Neural-network predictions for real and hypothetical materials (not calculations):

Calculations on Sr(111) on IrSi(011) (MnP structure) with ML-r²SCAN+rVV10 (remark: this method failed a lab check) yield a work of separation of 2.52 J m-2.
With ML-r²SCAN+rVV10, we obtain for V(110) on a ruthenium diboride-structured RuB2(110) substrate (remark: this method failed a lab check) a work of separation of 5.42 J m-2.
With ML-r²SCAN+rVV10, we obtain for Ca(001) on a Ca-terminated orthorhombic perovskite-structured CaSnO3(010) substrate (remark: this method failed a lab check) a work of separation of 1.38 J m-2.
With ML-r²SCAN+rVV10, we obtain for Zn(0001) on SrO(001) (rock salt structure) (remark: this method failed a lab check) a work of separation of 0.81 J m-2.